Machine-learning estimates, not calculations

When Ho(10-10) [P63/mmc] on a CuAu(110) [P4/mmm] substrate is calculated with estimated r2SCAN+rVV10, the work of separation is 3.33 J/m².
We ran estimated r2SCAN+rVV10 on HoTl(111) [Pm-3m] on a BaAg2(011) [Imma] substrate and found that its work of separation is 1.37 J/m².
We ran estimated r2SCAN+rVV10 on SrNbO3(010) [Pnma] on an Y3Ge5(001) [Fdd2] substrate and found that its work of separation is 2.06 J/m².
When P6/mmm LaZn5(10-10) on I41/amd TaBO4(110) is calculated with estimated r2SCAN+rVV10 (remark: this method failed a lab check: work of separation), the work of separation is 1.67 J/m².